Estimated by a model fitted to DFT

Formula  Theory  Remark  Work of separation [J/m²]
Mo(110)/V2C(110) stack  estimated r²SCAN+rVV10  this method has passed no lab check, and failed one on pairs that react  4.66
P63/mmc PtSn(10-10) on I4/mcm Pt3Ge(211)  estimated r²SCAN+rVV10  -  2.42
Pnma SrRuO3(100) on P4/nmm LaOF(100)  estimated r²SCAN+rVV10  this method failed a lab check: work of separation  1.87
Pd7Se4(010) (P21212) grown on GeS(001) (Pnma)  estimated r²SCAN+rVV10  this method failed a lab check: work of separation  1.13